Estimated by a model fitted to DFT

Calculations on K on Hf's site next to Lu on Hf's site in HfO2 in Pca21 with estimated HSE06 yield a binding energy (positive if they attract) (K_Hf(-1) + Lu_Hf(-1) → K_Hf–Lu_Hf(-2)) of 0.04 eV.
Calculations on the Sc-on-Si substitution directly beside one Fe atom in an interstitial position in 4H-SiC with ML-HSE06 yield a complex binding energy with E_F at mid-gap of 1 eV.
With ML-estimated HSE06, we obtain for a complex of a Cu atom occupying a Ga site and Te substituting for N in wurtzite GaN a binding energy for E_F pinned at mid-gap of 1.71 eV.
Calculations on Sc substituting for Al beside a Nb atom occupying an Al site in wurtzite AlN with ML-HSE06 yield a binding energy of the pair in charge state +1 of 0.21 eV.
Calculations on titanium substituting for gallium paired with substitutional titanium on the gallium sublattice in monoclinic Ga2O3 with estimated HSE06 yield a binding energy (positive if they attract) (Ti_Ga(+1) + Ti_Ga(+1) → Ti_Ga–Ti_Ga(+2)) of -0.31 eV.
With ML-HSE06, we obtain for an extra, interstitial chromium atom paired with interstitial silicon in silicon a complex binding energy with E_F at the conduction band's bottom of 2.23 eV.
With estimated HSE06, we obtain for the O_i defect in the first coordination shell of P on the Ti sublattice in anatase TiO2 in I41/amd a complex binding energy for total charge +3 of 0.33 eV.